Surrogate-model predictions for known or invented materials

We ran ML-r2SCAN on a-SiO2/a-HfO2 (oxide layer: 75% Tl + 25% Be) (remark: a learned potential made the glass; this method failed a lab check; the HfO2 is largely crystalline) and found that its threshold-voltage change (ΔVTH) is -1.034 V.
When a-SiO2/a-HfO2 (oxide layer: 50% Ga + 50% V) is calculated with ML-r2SCAN (remark: a learned potential made the glass; this method failed a lab check; the HfO2 is largely crystalline), the threshold-voltage change (ΔVTH) is -0.018 V.
We ran ML-r2SCAN on a-SiO2/a-HfO2 (oxide layer: 75% Sr + 25% Zr) (remark: a learned potential made the glass; this method failed a lab check; the HfO2 is largely crystalline) and found that its threshold-voltage change (ΔVTH) is -0.946 V.
We ran ML-r2SCAN on a-SiO2/a-HfO2 (oxide layer: 75% Sc + 25% Ra) (remark: a learned potential made the glass; this method failed a lab check; the HfO2 is largely crystalline) and found that its threshold-voltage change (ΔVTH) is -0.479 V.
When amorphous SiO2/HfO2 with an oxide layer of 50% Tm and 50% Th is calculated with ML-r2SCAN (remark: a learned potential made the glass; this method failed a lab check; the HfO2 is largely crystalline), the threshold-voltage change (ΔVTH) is -0.299 V.
We ran ML-r2SCAN on a-SiO2/a-HfO2 (oxide layer: 50% Al + 50% Li) (remark: a learned potential made the glass; this method failed a lab check; the HfO2 is largely crystalline) and found that its threshold-voltage change (ΔVTH) is -0.511 V.
We ran ML-r2SCAN on a-SiO2/a-HfO2 (oxide layer: 50% V + 50% Tc) (remark: a learned potential made the glass; this method failed a lab check; the HfO2 is largely crystalline) and found that its threshold-voltage change (ΔVTH) is -0.218 V.
When a-SiO2/a-HfO2 (oxide layer: 50% Ti + 50% Tc) is calculated with ML-r2SCAN (remark: a learned potential made the glass; this method failed a lab check; the HfO2 is largely crystalline), the threshold-voltage change (ΔVTH) is -0.217 V.
We ran ML-r2SCAN on a-SiO2/a-HfO2 (oxide layer: 75% Cs + 25% Na) (remark: a learned potential made the glass; this method failed a lab check; the HfO2 is largely crystalline) and found that its threshold-voltage change (ΔVTH) is -2.174 V.
We ran ML-r2SCAN on a-SiO2/a-HfO2 (oxide layer: 75% Rb + 25% Zr) (remark: a learned potential made the glass; this method failed a lab check; the HfO2 is largely crystalline) and found that its threshold-voltage change (ΔVTH) is -1.631 V.
When a-SiO2/a-HfO2 (oxide layer: 75% Eu + 25% Ca) is calculated with ML-r2SCAN (remark: a learned potential made the glass; this method failed a lab check; the HfO2 is largely crystalline), the threshold-voltage change (ΔVTH) is -0.537 V.
We ran ML-r2SCAN on a-SiO2/a-HfO2 (oxide layer: 75% Lu + 25% Y) (remark: a learned potential made the glass; this method failed a lab check; the HfO2 is largely crystalline) and found that its threshold-voltage change (ΔVTH) is -0.270 V.
When a-SiO2/a-HfO2 (oxide layer: 50% Al + 50% V) is calculated with ML-r2SCAN (remark: a learned potential made the glass; this method failed a lab check; the HfO2 is largely crystalline), the threshold-voltage change (ΔVTH) is 0.029 V.
When a-SiO2/a-HfO2 (oxide layer: 50% Dy + 50% Ra, 3.6×10¹⁴ cations/cm²) is calculated with ML-r2SCAN (remark: a learned potential made the glass; this method failed a lab check; the HfO2 is largely crystalline), the threshold-voltage change (ΔVTH) is -0.767 V.
We ran ML-r2SCAN on a-SiO2/a-HfO2 (oxide layer: 50% Dy + 50% Tl) (remark: a learned potential made the glass; this method failed a lab check; the HfO2 is largely crystalline) and found that its threshold-voltage change (ΔVTH) is -0.796 V.
When a-SiO2/a-HfO2 (oxide layer: 50% B + 50% Sr) is calculated with ML-r2SCAN (remark: a learned potential made the glass; this method failed a lab check; the HfO2 is largely crystalline), the threshold-voltage change (ΔVTH) is -0.783 V.
When a-SiO2/a-HfO2 (oxide layer: 50% Dy + 50% Sn, 10.9×10¹⁴ cations/cm²) is calculated with ML-r2SCAN (remark: a learned potential made the glass; this method failed a lab check; the HfO2 is largely crystalline), the threshold-voltage change (ΔVTH) is -0.201 V.
When amorphous SiO2/HfO2 with an oxide layer of 75% V and 25% Nd is calculated with ML-r2SCAN (remark: a learned potential made the glass; this method failed a lab check; the HfO2 is largely crystalline), the threshold-voltage change (ΔVTH) is -0.287 V.
We ran ML-r2SCAN on a-SiO2/a-HfO2 (oxide layer: 75% Ta + 25% Tl) (remark: a learned potential made the glass; this method failed a lab check; the HfO2 is largely crystalline) and found that its threshold-voltage change (ΔVTH) is -0.452 V.
We ran ML-r2SCAN on a-SiO2/a-HfO2 (oxide layer: 75% Al + 25% Sc) (remark: a learned potential made the glass; this method failed a lab check; the HfO2 is largely crystalline) and found that its threshold-voltage change (ΔVTH) is 0.070 V.
When a-SiO2/a-HfO2 (oxide layer: 75% P + 25% Ga) is calculated with ML-r2SCAN (remark: a learned potential made the glass; this method failed a lab check; the HfO2 is largely crystalline), the threshold-voltage change (ΔVTH) is -0.298 V.
When amorphous SiO2/HfO2 with an oxide layer of 50% P and 50% W is calculated with ML-r2SCAN (remark: a learned potential made the glass; this method failed a lab check; the HfO2 is largely crystalline), the threshold-voltage change (ΔVTH) is -0.353 V.
When amorphous SiO2/HfO2 with an oxide layer of 75% Nb and 25% Gd is calculated with ML-r2SCAN (remark: a learned potential made the glass; this method failed a lab check; the HfO2 is largely crystalline), the threshold-voltage change (ΔVTH) is -0.186 V.
When amorphous SiO2/HfO2 with an oxide layer of Mo, at 3.6×10¹⁴ cations/cm² is calculated with ML-r2SCAN (remark: a learned potential made the glass; this method failed a lab check; the HfO2 is largely crystalline), the threshold-voltage change (ΔVTH) is -0.245 V.
We ran ML-r2SCAN on a-SiO2/a-HfO2 (oxide layer: 75% Tm + 25% Sn) (remark: a learned potential made the glass; this method failed a lab check; the HfO2 is largely crystalline) and found that its threshold-voltage change (ΔVTH) is -0.212 V.
We ran ML-r2SCAN on a-SiO2/a-HfO2 (oxide layer: 75% Dy + 25% Ce) (remark: a learned potential made the glass; this method failed a lab check; the HfO2 is largely crystalline) and found that its threshold-voltage change (ΔVTH) is -0.437 V.
We ran ML-r2SCAN on a-SiO2/a-HfO2 (oxide layer: 75% Rb + 25% Nd) (remark: a learned potential made the glass; this method failed a lab check; the HfO2 is largely crystalline) and found that its threshold-voltage change (ΔVTH) is -1.771 V.
We ran ML-r2SCAN on amorphous SiO2/HfO2 with an oxide layer of 50% Ge and 50% V, at 3.6×10¹⁴ cations/cm² (remark: a learned potential made the glass; this method failed a lab check; the HfO2 is largely crystalline) and found that its threshold-voltage change (ΔVTH) is -0.179 V.
When a-SiO2/a-HfO2 (oxide layer: 50% Gd + 50% Tm) is calculated with ML-r2SCAN (remark: a learned potential made the glass; this method failed a lab check; the HfO2 is largely crystalline), the threshold-voltage change (ΔVTH) is -0.345 V.
We ran ML-r2SCAN on a-SiO2/a-HfO2 (Ta oxide layer) (remark: a learned potential made the glass; this method failed a lab check; the HfO2 is largely crystalline) and found that its threshold-voltage change (ΔVTH) is -0.220 V.
When a-SiO2/a-HfO2 (oxide layer: 75% Sc + 25% In) is calculated with ML-r2SCAN (remark: a learned potential made the glass; this method failed a lab check; the HfO2 is largely crystalline), the threshold-voltage change (ΔVTH) is -0.115 V.
We ran ML-r2SCAN on a-SiO2/a-HfO2 (U oxide layer, 10.9×10¹⁴ cations cm⁻²) (remark: a learned potential made the glass; this method failed a lab check; the HfO2 is largely crystalline) and found that its threshold-voltage change (ΔVTH) is -0.257 V.